ML estimates for possibly hypothetical materials (not simulated directly)

compound	symmetry	functional	bulk modulus B [GPa]
CuNO<sub>3</sub>	Cc	ML-r2SCAN+U	29.0
V<sub>4</sub>WRu<sub>5</sub>	P4/mmm	ML-r²SCAN	269
Rh<sub>2</sub>VSi	Cmcm	ML-r²SCAN	226
Ta<sub>2</sub>Co<sub>2</sub>Ni<sub>5</sub>Ir<sub>2</sub>Pt<sub>13</sub>	Cm	ML-r²SCAN	255